- LiScGeS4(130) slab (Cmcm, orthorhombic), from the bulk band edges: ML-r2SCAN+rVV10 VBM depth below vacuum 6.3 eV
- SrAs2O6 (P63/mcm, hexagonal): ML-r2SCAN electron effective mass m* 0.5 m_0
- ordered CuAlSe1.5S0.5 (C2, monoclinic): ML-r2SCANh (remark: without LO-TO splitting) ω_max(Γ) 420 cm^-1
- silver(001)/lithium fluoride (110): ML-r2SCAN+rVV10 (remark: this method failed a lab check) work of separation (WoS) 0.5 J/m^2
- Sr3Nb2O5N2 (Pc, monoclinic): ML-r2SCANh ε∞ 5.2
- Sc2Nb7Sb7C3(10-10) slab (P63/mmc, hexagonal): ML-r2SCAN+rVV10 work function φ 4.5 eV
- CdGa4As4Se (R3m), Li on Cd's site: ML-r2SCAN with HSE06 band edges (remark: further charges may be stable) transition level ε(0/1-) measured from the VBM 0.0 eV
- Pd2Mg2Zn3 (R-3m, rhombohedral): ML-r2SCAN ΔEf -0.4 eV/atom
- Ba8In4Ir3Rh9 (P3, trigonal): ML-r2SCAN incompressibility 61 GPa
- Im-3m Ta(110) on Fm-3m Li2S(111): ML-r2SCAN+rVV10 with HSE06 band edges (remark: this method failed a lab check) n-type Schottky barrier height 1.0 eV
- potassium hexafluorosilicate (111) on a copper vanadium selenide (100) substrate: ML-r2SCAN+rVV10 with HSE06 band edges valence band offset (K2SiF6 relative to Cu3VSe4) -5.2 eV
- AlAsP (P fraction 0.375)–ZnSTe (Te fraction 0.5625) heterointerface, coherently strained to (001)-oriented GaAs0.875Sb0.125: ML-HSE06+SOC (remark: this method failed a lab check) valence band offset (AlAs0.625P0.375 relative to ZnS0.4375Te0.5625) -0.3 eV